Within ML-r²SCAN+rVV10, Br₆KLiTc in P-31c, no. 163 is found to have an effective mass of electrons of 13.1 m0.

Within ML-r²SCAN+rVV10, B₃H₁₂N in Cmcm, no. 63 is found to have an effective mass of electrons of 1.02 m0.

Within ML-r²SCAN+rVV10, I₄PdRbTl in P4/mmm, no. 123 is found to have an effective mass of electrons of 0.48 m0.

Ca₈F₈N₇PSr₈ in Pc, no. 7 was studied in ML-r²SCAN, where its effective mass of electrons equals 0.47 m0.

Within ML-r²SCAN+rVV10, Ba₂In₅P₅ in Pnma, no. 62 is found to have an effective mass of electrons of 0.45 m0.

Within ML-r²SCAN+rVV10, Cl₅RbSrZn in C2/c, no. 15 is found to have an effective mass of electrons of 0.47 m0.

Within ML-r²SCAN+rVV10, FrRbPdCl4 in Pbcn is found to have an effective mass of electrons of 1.85 m0.

Within ML-r²SCAN+rVV10, C3H10Cu2N14 in P-1 is found to have an effective mass of electrons of 14.4 m0.

Within ML-r²SCAN, Ba₃LiO₆Tc in R-3c, no. 167 is found to have an effective mass of electrons of 4.8 m0.

Br₄Cs₂Ra in I-42d, no. 122 was studied in ML-r²SCAN+rVV10, where its effective mass of electrons equals 0.38 m0.

Within ML-r²SCAN, BaGeNb2O8 in P-3m1 is found to have an effective mass of electrons of 2.55 m0.

ThPoSb3Cl11 in P1 was studied in ML-r²SCAN+rVV10, where its effective mass of electrons equals 3.3 m0.